Learned estimates of DFT results for real and hypothetical materials (not calculations).

ML-DFT-HSE06 gives Sn3O2I2 (P21/m, #11) an estimated electronic band gap of 1.91 eV.
ML-r2SCAN+rVV10 with HSE06 band edges predicts that a TiN(001) coating on KMgF3(110) (cubic perovskite type) has a Schottky barrier height for electrons of 1.99 eV.
ML-DFT-r2SCAN predicts that Ag2InGa2 (C2/m) has an E_f of 0.04 eV/atom.
ML-r2SCAN with HSE06's shift predicts that amorphous Mo87B13 oxide (remark: a learned potential made the glass; this method failed a lab check) has an estimated Tauc gap of 3.91 eV.